Machine-learning estimates, not calculations

Q: What does estimated HSE06 give for Mg on Ga's site next to Ni on Ga's site in β-Ga2O3?
A: The energy gain upon Mg_Ga(-1) + Ni_Ga(0) → Mg_Ga–Ni_Ga(-1) is 0.07 eV.

Task: estimate the ML-predicted HSE06 result for Be at an Al site next to Mg in place of one Al atom in α-Al2O3.
Answer: energy lowering upon pairing, Be_Al(0) + Mg_Al(-1) → Be_Al–Mg_Al(-1) 0.22 eV

Task: estimate the ML-HSE06 result for a Se_Si substitution next to Ti replacing a Si atom in 4H-SiC.
Answer: fixed-charge binding energy (q = +1) 0.3 eV

Task: estimate the ML-predicted HSE06 result for the 1NN complex of Lu at a site normally held by Ge with Hf at a site normally held by Ge in alpha-quartz GeO2.
Answer: defect-pair binding energy for Hf_Ge(0) + Lu_Ge(0) → Hf_Ge–Lu_Ge(0) 0.43 eV

Task: estimate the estimated HSE06 result for a complex of a single W atom replacing Hf and one Na atom in place of a host Hf atom at nearest-neighbour separation in monoclinic HfO2.
Answer: binding energy (positive if they attract) (Na_Hf(-1) + W_Hf(+2) → Na_Hf–W_Hf(+1)) 0.75 eV

Q: What does ML-predicted HSE06 give for a complex of F substituting for Si and Sn substituting for Si in silicon?
A: The binding energy (positive if they attract) (between neutral defects) is 0.89 eV.

Task: estimate the surrogate DFT-HSE06 result for an O dopant on a N site complexed with an interstitial vanadium atom in beta-trisilicon tetranitride.
Answer: binding energy (positive if they attract) (between neutral defects) 1.89 eV

Q: What does estimated HSE06 give for a nearest-neighbor pair of Sc in place of one Al atom and Fe substituting for Al in wurtzite AlN?
A: The charge-neutral pair binding energy is 0.05 eV.

Task: estimate the surrogate HSE06 result for Cu on the Ga sublattice in the first coordination shell of an interstitial Co atom in cubic GaAs.
Answer: pair binding energy at total charge -1 0.89 eV

Q: What does surrogate HSE06 give for Ga replacing a Ge atom next to Ti on the Ge site in diamond-cubic Ge in Fd-3m?
A: The complex binding energy for total charge -1 is -0.02 eV.

Q: What does ML-estimated HSE06 give for I replacing a P atom next to W substituting for In in zinc-blende InP?
A: The binding energy of the complex formed via I_P(+2) + W_In(0) → I_P–W_In(+2) is 0.57 eV.

Q: What does ML-HSE06 give for Al on the Sc site paired with P at a Sc site in cubic Sc2O3 in Ia-3?
A: The association energy for Al_Sc(+1) + P_Sc(+2) → Al_Sc–P_Sc(+3) is 0.25 eV.